Machine-learning estimates, not calculations

According to ML-estimated r2SCAN+rVV10, NdScO3(001) on a Li2S(110) substrate has a W_sep of 1.3 J/m^2.